Learned estimates of DFT results for real and hypothetical materials

Compound & Space group & Functional & Estimated bandgap energy [eV] \\
\hline
MoNb$_{10}$ & C2/m, #12 & ML-r²SCAN & 0.00 \\